Estimates for ideal, clean interfaces

WSi2(001) [I4/mmm]/PdSb2(110) [Pa-3] stack
functional: ML-r2SCAN+rVV10
work of separation: 2.22 J/m²

PtSn(10-11) [P6_3/mmc]/HfSiO4(100) [I4_1/amd] stack
functional: ML-r2SCAN+rVV10
remark: this method failed a lab check: work of separation
work of separation: 0.77 J/m²

KCl(110) [Fm-3m]/AgAlSe2(101) [I-42d] stack
functional: ML-r2SCAN+rVV10
work of separation: 0.59 J/m²

Bi2Ir2O7(100) [Fd-3m]/CaMnO3(010) [Pnma] stack
functional: ML-r2SCAN+rVV10
remark: this method failed a lab check: work of separation
work of separation: 1.59 J/m²

MoP2(111) [Cmc2_1]/Pt2Si3(0001) [P6_3/mmc] stack
functional: ML-r2SCAN+rVV10
work of separation: 2.29 J/m²

ScGe(001) [Cmcm]/CaPtF6(01-12) [R-3] stack
functional: ML-r2SCAN+rVV10
remark: this method failed a lab check: work of separation
work of separation: 3.86 J/m²

GaN(110) [F-43m]/Mg2NF(001) [I4_1/amd] stack
functional: ML-r2SCAN+rVV10
work of separation: 1.3 J/m²

ZrRh3(111) [Pm-3m]/InSe(0001) [R3m] stack
functional: ML-r2SCAN+rVV10
remark: this method failed a lab check: work of separation
work of separation: 1.32 J/m²